Machine-learning estimates, not calculations

## Rh(001) on Sr-ended SrZrO3(010) (orthorhombic perovskite structure)
ML-r2SCAN+rVV10 results
remark: this method failed a lab check: a work of adhesion's change between two substrates
work of separation: 1.35 J m-2

## trigonal CaCd₂Sb₂(0001) grown on rhombohedral RbLuSe₂(10-11)
ML-r2SCAN+rVV10 results
work of separation: 0.37 J m-2

## foordite SnNb₂O₆(100) grown on tetragonal KAgO(101)
ML-r2SCAN+rVV10 results
work of separation: 0.87 J m-2

## tetragonal Sr₄P₂O(001) grown on t-HfO₂(001)
ML-r2SCAN+rVV10 results
work of separation: 0.94 J m-2